Machine-learning estimates for known or invented materials:

According to ML-r2SCAN, Al4C4Co3Pa2Ta6 (102) (space group Amm2, no. 38) has an E_surf of 2.3 J/m^2. According to ML-r2SCAN, F4Na2Sr3Te2 (109) (space group I4/mmm, no. 139) has an E_surf of 0.5 J/m^2. At the ML-r2SCAN level, Sn3Te4ZnZr4 (110) (space group P-42m, no. 111) shows an E_surf of 0.8 J/m^2. At the ML-r2SCAN level, Au8InSc (103) (space group P2_1/m, no. 11) shows an E_surf of 0.9 J/m^2. According to ML-r2SCAN, O6RhSbTi (11-22) (space group P312, no. 149) has an E_surf of 1.4 J/m^2. According to ML-r2SCAN, Be4N4Sn (118) (space group P4_2/nmc, no. 137) has an E_surf of 1.7 J/m^2. According to ML-r²SCAN+U+rVV10, Co7Na3O14 (010) (space group Cm, no. 8) has an E_surf of 1.5 J/m^2. At the ML-r2SCAN level, the (110) surface of V2FePt9 (space group P4/mmm) shows an E_surf of 2.2 J/m^2. According to ML-r2SCAN, Au5Cs2In3 (112) (space group C2/m, no. 12) has an E_surf of 0.4 J/m^2. At the ML-r2SCAN level, N5ScTi3 (201) (space group Cm, no. 8) shows an E_surf of 1.3 J/m^2. According to ML-r²SCAN+D4, the (010) surface of Po (space group C2/c) has an E_surf of 0.2 J/m^2. At the ML-PBEsol level, the (100) surface of SbTi3Zn4 (space group Im-3m) shows an E_surf of 1.5 J/m^2.